ML-r2SCAN predicts that Ag2VF6 (P42/mnm) has an estimated E_gap of 0.81 eV.